Surrogate-model predictions for real and hypothetical materials

CsCuNpTe3 (space group Cmcm), (150) surface / ML-r²SCAN+rVV10 / valence band maximum below the vacuum level: 4.21 eV
barium yttrium rhodium oxide (Ba3YRhO6) (space group R-3c), (0001) face / ML-r2SCAN meta-GGA / valence band maximum below the vacuum level: 2.71 eV